Machine-learning estimates:

At the ML-DFT-r2SCAN level, the (100) surface plane of NbCuGe2 (No. 129) shows a work function of 4.59 eV.
According to ML-DFT-r2SCAN, the (150) surface plane of AlZr2N (No. 20) has a surface energy of 1.78 J/m2.
According to ML-DFT-r2SCAN, the (112) surface plane of HfZrPt2Te2 (No. 115) has an ionization potential of 4.22 eV.
At the ML-DFT-r2SCAN level, P dissolved in Ti at 900 K shows a free energy of segregation to grain boundaries of -0.65 eV.